| Compound | Space group | Functional | ε2^inter(1 eV) |
|---|---|---|---|
| Ba5Au4In | P4/mmm | ML-r²SCAN | 15 |
| Mg9B2Ir6Ru11Pt9 | P-62m | ML-r²SCAN | 56 |
| Mg2Ir5GaAs2 | P4/mbm | ML-r²SCAN | 29 |
| Al3Pd4Zn | R-3m | ML-r²SCAN | 2.7 |
| Y4PSe3 | I4/mmm | ML-r²SCAN+rVV10 | 6 |
| Bi3OSe3 | P63/m | ML-r²SCAN+rVV10 | 5.1 |
| Y2VCu3 | R-3m | ML-r²SCAN | 38 |
| La2Ir3Pd2N4 | Fmmm | ML-r²SCAN | 21 |
| Sr6Mg5In | Immm | ML-r²SCAN | 15 |
| Mg4Sb4Pd3Au2 | P4 | ML-r²SCAN | 23 |
| Fe2MnSbO4 | P-3m1 | ML-r²SCAN+U | 10 |
| Sr3Pd4Ga4 | I-43m | ML-r²SCAN | 41 |
| PrRhIrZn | R3m | ML-r²SCAN | 35 |
| La3CdSc2 | Cmmm | ML-r²SCAN | 41 |
| LaCuAl | Pnma | ML-r²SCAN | 37 |
| PdPt2In2 | C2/c | ML-r²SCAN | 34 |